Approximate values: calculated results with some random noise added.

The approximate HSE06 hybrid DFT functional places the complex binding energy (neutral pair from neutral constituents, positive = bound) for a silicon-for-gallium substitution paired with an oxygen-for-phosphorus substitution (SiGa–OP) in zinc-blende GaP at about 1.55 eV.
For a hafnium-for-aluminum substitution paired with a calcium-for-aluminum substitution (HfAl–CaAl) in wurtzite AlN (P6_3mc, hexagonal), approximate HSE06 hybrid DFT gives the complex binding energy (neutral pair from neutral constituents, positive = bound) as 4.23 eV.
We consider Ga on Zr's site next to a vacancy of O in monoclinic ZrO2 (P21/c), for which the approximate HSE06 hybrid DFT complex binding energy (neutral pair from neutral constituents, positive = bound) is about 3.2 eV.
The approximate HSE06 hybrid DFT result for the complex binding energy (neutral pair from neutral constituents, positive = bound) of a titanium-for-silicon substitution paired with a nitrogen-for-carbon substitution (TiSi–NC) in 4H-SiC is about 1.2 eV.
Going by approximate HSE06 hybrid DFT, the complex binding energy (neutral pair from neutral constituents, positive = bound) for Al on In's site next to Mg on In's site in bixbyite In2O3 (Ia-3) should be about 0.1 eV.
Going by approximate HSE06 hybrid DFT, the complex binding energy (neutral pair from neutral constituents, positive = bound) for C on N's site next to Mg on Ga's site in wurtzite GaN (P63mc) should be about 0.76 eV.
Note on a gallium-for-silicon substitution paired with a carbon-for-oxygen substitution (GaSi–CO) in alpha-quartz SiO2 (remark: C_O–Ga_Si can rearrange into a lower defect): complex binding energy (neutral pair from neutral constituents, positive = bound) with approximate HSE06 hybrid DFT is 3.29 eV.
The approximate HSE06 hybrid DFT prediction for the complex binding energy (neutral pair from neutral constituents, positive = bound) of an aluminum-for-zinc substitution paired with an aluminum-for-gallium substitution (AlZn–AlGa) in Ga1 In1 O4 Zn1 (P2/m, monoclinic, ordered alloy structure) is about 0.26 eV.
The approximate HSE06 hybrid DFT functional places the complex binding energy (neutral pair from neutral constituents, positive = bound) for a chlorine-for-sulfur substitution paired with a chlorine-for-sulfur substitution (ClS–ClS) in 2H-MoS2 at 0.2 eV.
In the case of B on Si's site next to interstitial H in beta-Si3N4 (P63/m), the complex binding energy (neutral pair from neutral constituents, positive = bound) from approximate HSE06 hybrid DFT is about 4.46 eV.
We consider Be on In's site next to Be on In's site in zinc-blende InP (F-43m) (remark: the host may rearrange around Be_In–Be_In(0)), for which the approximate HSE06 hybrid DFT complex binding energy (neutral pair from neutral constituents, positive = bound) is about 0.40 eV.
The approximate HSE06 hybrid DFT result for the complex binding energy (neutral pair from neutral constituents, positive = bound) of a hydrogen interstitial defect paired with a silver-for-cadmium substitution (H_i–Ag_Cd) in zinc-blende CdTe (F-43m, cubic) is about 2.7 eV.
What does approximate HSE06 hybrid DFT give for the complex binding energy (neutral pair from neutral constituents, positive = bound) of a hafnium-for-gallium substitution paired with a chlorine-for-oxygen substitution (HfGa–ClO) in beta-Ga2O3? about -0.9 eV.
In approximate HSE06 hybrid DFT, the complex binding energy (neutral pair from neutral constituents, positive = bound) associated with a nitrogen-for-oxygen substitution paired with a magnesium-for-titanium substitution (NO–MgTi) in anatase (TiO2) is about 2.64 eV.
The complex binding energy (neutral pair from neutral constituents, positive = bound) that approximate HSE06 hybrid DFT assigns to C on Si's site next to interstitial O in 4H-SiC (P63mc) (remark: C_Si–O_i can rearrange into a lower defect) is about 1.36 eV.
The complex binding energy (neutral pair from neutral constituents, positive = bound) for a sulfur-for-oxygen substitution paired with a magnesium-for-silicon substitution (SO–MgSi) in quartz (SiO2) (P3_221, trigonal) (remark: the host may rearrange around Mg_Si(0)), according to approximate HSE06 hybrid DFT, is about 4.04 eV.
The predicted complex binding energy (neutral pair from neutral constituents, positive = bound) for a silicon-for-yttrium substitution paired with an aluminum-for-yttrium substitution (SiY–AlY) in bixbyite Y2O3, using approximate HSE06 hybrid DFT, is about 0.71 eV.
